ML estimates for materials that may not exist (not first-principles results)

Calculations on PdF4 in P2/c with ML-r2SCAN+rVV10 yield a bulk elastic modulus of 37.2 GPa.

Calculations on Na2Li9Ho4F23 in P2/c with ML-r2SCAN yield a bulk elastic modulus of 63 GPa.